A fitted model's guesses for real and hypothetical materials:

ML-HSE06 + SOC run on GaAs0.4375Sb0.5625/Al0.125Ga0.875Sb on InP(001) (remark: this method failed a lab check) finished: hole barrier from the first layer into the second = -0.3 eV
ML-HSE06 + SOC run on interface of Zn0.875Mg0.125S0.9375Te0.0625 with Al0.25Ga0.75As on GaAs(001) (remark: this method failed a lab check) finished: hole barrier from the first layer into the second = -1.0 eV
ML-HSE06 + SOC run on interface of InP with In0.875Ga0.125P0.75Sb0.25 on InP(001) (remark: this method failed a lab check) finished: hole barrier from the first layer into the second = -0.6 eV
ML-HSE06 + SOC run on interface of In0.3125Ga0.6875As with Al0.875Ga0.125As on In0.25Al0.75As(001) (remark: this method failed a lab check) finished: hole barrier from the first layer into the second = 0.5 eV